Machine-learning estimates, not calculations

cubic diamond (carbon), Sb-Mn pair (Sb_C–Mn_i) | ML-HSE06 | E_b (> 0 is attractive) for Sb_C^{+} + Mn_i^{2+} -> (Sb_C–Mn_i)^{3+}: -1.46 eV